This document contains no calculations or measurements, only machine-learned estimates of what each named method would give. Some random noise has been added.

Based on ML-predicted r2SCAN, the interfacial segregation energy for substitutional Mg on the Si site at the buried interface of NbAu2 (relaxed from COD 1510446)-covered Si(111) (remark: an idealized interface) is estimated at -3.0 eV.
We consider As on a host lattice site located at the Ge(110)/Be boundary (remark: an idealized interface), for which the ML-predicted r2SCAN interface segregation energy is -0.3 eV.
The ML-predicted r2SCAN data give the interfacial dopant segregation energy for a single Zr interstitial at the interface of Tl on SiGe(001) (remark: an idealized interface) as about -1.8 eV.
The ML-predicted r2SCAN prediction for the segregation energy of Bi on a host lattice site placed at the amorphous Ti0.8Si0.2O2-on-SiGe(001) interface (remark: an idealized interface; a learned potential made the glass) is 0.05 eV.
The ML-predicted r2SCAN value of the dopant segregation energy for the Na_i defect at the interface that SiGe(001) forms with YGe (remark: an idealized interface) is -1.06 eV.
ML-predicted r2SCAN puts the segregation energy (energy change on moving the dopant from inside the semiconductor to its most stable interface site) for interstitial Mo at the amorphous Nb0.9Ti0.1O2.45/SiGe(001) interface (remark: an idealized interface; a learned potential made the glass) at about -0.8 eV.
Evaluating the dopant segregation energy for an interface between Ir2Si and SiGe(110) containing an interstitial S atom (remark: an idealized interface) with ML-predicted r2SCAN gives about -2.1 eV.
The value we adopt for the ML-predicted r2SCAN dopant segregation energy (best interface site relative to the semiconductor interior, negative if the interface is preferred) of a single Pt interstitial at the interface that Si(110) forms with WN (WC type) (remark: an idealized interface) is about -1.18 eV.
Based on ML-predicted r2SCAN, the segregation energy (energy change on moving the dopant from inside the semiconductor to its most stable interface site) for the Zn_Si substitutional defect at an interface site in the amorphous In0.9P0.1O1.6/Si(001) stack (remark: an idealized interface; a learned potential made the glass) is estimated at -0.65 eV.
Note that the ML-predicted r2SCAN best-site segregation energy for F at an interstitial site at the plane of contact between Ti3Rh5 and SiGe(110) (remark: an idealized interface) is -1.09 eV.
For reference, the ML-predicted r2SCAN segregation energy (minimum dopant energy over interface sites minus its energy within the semiconductor) for the Pt_i defect at an interface site in the Li/Ge(001) stack (remark: an idealized interface) is about -2.01 eV.
Applied to the Al interstitial where V4As3 (relaxed from COD 1527137) meets Si(111) (remark: an idealized interface), ML-predicted r2SCAN gives the segregation energy (minimum dopant energy over interface sites minus its energy within the semiconductor) as about -2.0 eV.
This section concerns an extra H atom between lattice sites in the interfacial region of Nb5Si3 (relaxed from COD 1528784)/SiGe(001) (remark: an idealized interface), whose dopant segregation energy (positive if the dopant prefers the semiconductor interior to every interface site) in ML-predicted r2SCAN is -1.7 eV.
[ML-predicted r2SCAN] The best-site segregation energy for the VGe2/Ge(110) heterointerface hosting a single Be atom replacing Ge (remark: an idealized interface) is -0.6 eV.
With exchange and correlation described by ML-predicted r2SCAN, the interface segregation energy (lowest-energy interface site minus semiconductor bulk site) for TaSi2 (CrSi2 type) on Ge(111) with interstitial Cu at the interface (remark: an idealized interface) is about -1.5 eV.
According to ML-predicted r2SCAN, the segregation energy for Al on a host lattice site at the interface between Hf (hcp) and Si(110) (remark: an idealized interface) equals -1.1 eV.
In the case of the Au_i defect at the interface of amorphous Zr0.7La0.3O1.85 on Si(001) (remark: an idealized interface; a learned potential made the glass), the segregation energy per atom (most stable interface position minus a position inside the semiconductor) from ML-predicted r2SCAN is about -1.0 eV.
The ML-predicted r2SCAN result for the interface segregation energy (referenced to the dopant inside the semiconductor, negative if the best interface site attracts it) of one Mo atom in an interstitial position at the plane of contact between ScCu and Si(001) (remark: an idealized interface) is -2.6 eV.
